{"compound": "amorphous Zr45Mg34Ba21 oxide", "method": "ML-r2SCAN+rVV10", "remark": "a learned potential made the glass", "mass per unit volume [g/cm³]": 4.81}
{"compound": "non-crystalline Zr₀.₃₁Ta₀.₃Hf₀.₂₄La₀.₁₅O₂.₀₈", "method": "ML-r2SCAN+rVV10", "remark": "a learned potential made the glass", "mass per unit volume [g/cm³]": 7.34}
{"compound": "non-crystalline Hf₀.₄₄Al₀.₃₄Si₀.₂₂O₁.₈₃", "method": "ML-r2SCAN+rVV10", "remark": "a learned potential made the glass", "mass per unit volume [g/cm³]": 6.00}
{"compound": "non-crystalline silicon aluminum yttrium oxynitride (Al/(Si+Al+Y) = 0.35, Y/(Si+Al+Y) = 0.05, N/(N+O) = 0.5)", "method": "ML-r2SCAN+rVV10", "remark": "a learned potential made the glass", "mass per unit volume [g/cm³]": 3.07}
{"compound": "a-Fe₀.₇₂Si₀.₁₈B₀.₁", "method": "ML-r2SCAN", "remark": "a learned potential made the glass", "mass per unit volume [g/cm³]": 6.89}
{"compound": "non-crystalline zinc aluminum oxynitride (Al/(Zn+Al) = 0.26, N/(N+O) = 0.39)", "method": "ML-r2SCAN+rVV10", "remark": "a learned potential made the glass", "mass per unit volume [g/cm³]": 4.71}
{"compound": "amorphous Si69Al29Y2 oxynitride with 45% N", "method": "ML-r2SCAN+rVV10", "remark": "a learned potential made the glass", "mass per unit volume [g/cm³]": 2.91}
{"compound": "amorphous Zr54Ti34Al7Si5 oxide", "method": "ML-r2SCAN+rVV10", "remark": "a learned potential made the glass", "mass per unit volume [g/cm³]": 4.70}
{"compound": "non-crystalline Al₀.₉₃La₀.₀₇Ox", "method": "ML-r2SCAN+rVV10", "remark": "a learned potential made the glass", "mass per unit volume [g/cm³]": 3.48}
{"compound": "non-crystalline Ba₀.₃₆Ta₀.₃₄Te₀.₃O₁.₈₁", "method": "ML-r2SCAN+rVV10", "remark": "a learned potential made the glass", "mass per unit volume [g/cm³]": 6.14}
{"compound": "non-crystalline La₀.₄Al₀.₃₅Ga₀.₂₅O₁.₅", "method": "ML-r2SCAN+rVV10", "remark": "a learned potential made the glass", "mass per unit volume [g/cm³]": 5.03}
{"compound": "a-Ta-Mo (40 at.% Mo, balance Ta)", "method": "ML-r2SCAN", "remark": "a learned potential made the glass", "mass per unit volume [g/cm³]": 14.07}
{"compound": "non-crystalline aluminum lanthanum yttrium hafnium oxynitride (La/(Al+La+Y+Hf) = 0.33, Y/(Al+La+Y+Hf) = 0.15, Hf/(Al+La+Y+Hf) = 0.06, N/(N+O) = 0.62)", "method": "ML-r2SCAN+rVV10", "remark": "a learned potential made the glass", "mass per unit volume [g/cm³]": 5.20}
{"compound": "non-crystalline In₀.₄₆Zn₀.₄₃Ga₀.₁₁Ox", "method": "ML-r2SCAN+rVV10", "remark": "a learned potential made the glass", "mass per unit volume [g/cm³]": 6.25}
{"compound": "non-crystalline Sb₀.₄₂Se₀.₃₆Sn₀.₂₂", "method": "ML-r2SCAN+rVV10", "remark": "a learned potential made the glass", "mass per unit volume [g/cm³]": 5.80}
{"compound": "non-crystalline Zn₀.₅₇Ge₀.₂₈W₀.₁In₀.₀₅O₁.₅₁", "method": "ML-r2SCAN+rVV10", "remark": "a learned potential made the glass", "mass per unit volume [g/cm³]": 5.51}